Machine-learning estimates, not calculations

## Al2O3 (space group C2/m), Ag on interstitial sites in charge state +2, θ-phase
estimated r2SCAN results
migration barrier: 0.46 eV